Estimates, from a fitted model

# ML-estimated Young modulus [GPa]; ML-estimated formation enthalpy [eV/at.]; ML-estimated thermal conductivity [W/(m K)]
Zn3GaN = 110 -0.01 13.9
HfN0.5318O0.4351 = 320 -2.27 20.9
TaOs2 (P6/mmm) = 360 -0.14 16.2
Sm3NbO7 = 180 -3.59 0.97
Mn0.8Ni0.2 = 180 -0.11 15.3
NiGa9Sc3Sn = 120 -0.51 24.8
Er0.667Yb0.667Lu0.667Si0.4Ge1.6O7 = 180 -3.05 3.47
Nb0.04V0.96P = 270 -0.87 13.9
P0.05Ti0.95 = 140 -0.18 12.1
Mn11Si8Sb3 = 180 -0.24 6.8
ScB3 = 350 -0.71 59
Hf4TiBeI4 = 60 -0.74 1.46
Cu2B5IO9 (Pnn2) = 190 -2.10 6.2
Ni0.43Zn0.57O = 190 -1.55 7.5
OsSi2 = 300 -0.39 19.9
MnAl2 = 180 -0.22 18.9
Ni3B6SbAs3 = 190 -0.10 25.1
Sr16P5N19 = 100 -1.08 2.78
Ru2AlC = 300 -0.32 37.3
Cu2Ga0.08Ge0.92Se3 = 55 -0.31 1.57
HN2.99C0.01 = 15 0.44 3.40
Ti3Si0.59Ge0.41C2 (P63/mmc) = 320 -0.90 32.2
Ni3GeC2 = 200 0.02 31.1
Co4Sb8Sn4 = 120 -0.15 15.9